CaNb7SnTa3 (Amm2)
functional: ML-DFT (r2SCAN)
remark: probably metallic, and in good metals electrons carry most of the heat
minimum lattice thermal conductivity: 0.653 W/(m K)